# ML estimates for materials that may not exist (not first-principles results)

When La<sub>2</sub>ScFe<sub>2</sub>N<sub>5</sub> (space group No. 3) is calculated with ML-r2SCAN meta-GGA, the site magnetic moment (max.) is 3.06 μ_B.